- C6H8FeO4 [C2/c]: ML-r²SCAN+rVV10 (remark: without LO-TO splitting) top optical phonon 3156 cm⁻¹
- InRhF6 [R-3]: ML-DFT (r2SCAN) (remark: without LO-TO splitting) top optical phonon 599 cm⁻¹